Q: What does ML-DFT-r2SCAN give for Cu and Al on each other's sites in Nb₃Al₂ZnCu₁₂ intermetallic (C2) (charge: 0)?
A: The site-exchange energy for two neighboring atoms is 0.22 eV.

Task: estimate the ML-DFT-r2SCAN result for Zn and Rh on each other's sites in Ba₂Zr₆Zn₅Rh intermetallic (I4/mmm) (charge: 0).
Answer: site-exchange energy for two neighboring atoms 0.37 eV

Q: What does ML-DFT-r2SCAN give for Al and Mn on each other's sites in Mn₃Al intermetallic (P6₃/mmc) (charge: 0)?
A: The site-exchange energy for two neighboring atoms is 0.27 eV.

Task: estimate the ML-DFT-r2SCAN result for Si and Ti on each other's sites in titanium silicon carbide MAX phase (charge: 0).
Answer: site-exchange energy for two neighboring atoms 3.72 eV